Output of a DFT surrogate for possibly hypothetical materials.

[ML-r2SCAN+rVV10] Bi(S3)2·2H2O in P21/c (remark: without LO-TO splitting): highest optical phonon frequency at Γ = 3610 1/cm
[ML-r2SCAN] aluminum telluride in #136 (remark: without LO-TO splitting): highest optical phonon frequency at Γ = 377 1/cm
[ML-r2SCAN+rVV10] Sc6PSe5 in C2/m (remark: without LO-TO splitting): highest optical phonon frequency at Γ = 349 1/cm
[ML-r2SCAN] LiHgPS4 in Pc (remark: without LO-TO splitting): highest optical phonon frequency at Γ = 572 1/cm
[ML-r2SCAN] KBe₂B₃O₇ in #15 (remark: without LO-TO splitting): highest optical phonon frequency at Γ = 1481 1/cm
[ML-r2SCAN] Sr₂CaCrN₄ (strontium calcium chromium nitride) in #59 (remark: without LO-TO splitting): highest optical phonon frequency at Γ = 913 1/cm
[ML-r2SCAN] Gd₃Sc₁₃O₂₄ (gadolinium scandium oxide) in #5 (remark: without LO-TO splitting): highest optical phonon frequency at Γ = 665 1/cm
[ML-r2SCAN+rVV10] SnSbTe3 in P21/m (remark: without LO-TO splitting): highest optical phonon frequency at Γ = 169 1/cm
[ML-r2SCAN+U] TiLaO(PO₄) in #2 (remark: without LO-TO splitting): highest optical phonon frequency at Γ = 1018 1/cm
[ML-r2SCAN] CeTi2AsW2N4 in P-3m1 (remark: without LO-TO splitting): highest optical phonon frequency at Γ = 660 1/cm
[ML-r2SCAN] RbBe₂AsH₂ in #63 (remark: without LO-TO splitting): highest optical phonon frequency at Γ = 1542 1/cm
[ML-r2SCANh] NbCu₂MoN₄ (niobium copper molybdenum nitride) in #194 (remark: without LO-TO splitting): highest optical phonon frequency at Γ = 787 1/cm
[ML-r2SCAN+rVV10] Y₁₃Sb₈Te₆ in #29 (remark: without LO-TO splitting): highest optical phonon frequency at Γ = 195 1/cm
[ML-r2SCAN+rVV10] Sr₂Mg₃Ge₄Te₉ in #12 (remark: without LO-TO splitting): highest optical phonon frequency at Γ = 230 1/cm
[ML-r2SCAN+rVV10] RbLaSeS in #160 (remark: without LO-TO splitting): highest optical phonon frequency at Γ = 218 1/cm
[ML-PBE0] calcium selenate in #181 (remark: without LO-TO splitting): highest optical phonon frequency at Γ = 955 1/cm
[ML-r2SCAN] Ta12NbCo2Au14 in P4/m (remark: without LO-TO splitting): highest optical phonon frequency at Γ = 209 1/cm
[ML-r2SCAN+rVV10] KGdS₂ (potassium gadolinium sulfide) in #166 (remark: without LO-TO splitting): highest optical phonon frequency at Γ = 268 1/cm
[ML-r2SCAN] SrMg5As4 in P-3m1 (remark: without LO-TO splitting): highest optical phonon frequency at Γ = 290 1/cm
[ML-r2SCAN] Ca2V2O7 in Ima2 (remark: without LO-TO splitting): highest optical phonon frequency at Γ = 904 1/cm
[ML-r2SCAN] C₁₀H₁₇N₃O₄ in #4 (remark: without LO-TO splitting): highest optical phonon frequency at Γ = 3361 1/cm
[ML-r2SCAN+U] Ca₈Mo₁₅O₃₂Se in #1 (remark: without LO-TO splitting): highest optical phonon frequency at Γ = 670 1/cm
[ML-r2SCAN+U] NaV(SO4)F2 in P21/m (remark: without LO-TO splitting): highest optical phonon frequency at Γ = 1207 1/cm
[ML-r2SCAN+U] CsEuCr2O8 in P-3 (remark: without LO-TO splitting): highest optical phonon frequency at Γ = 984 1/cm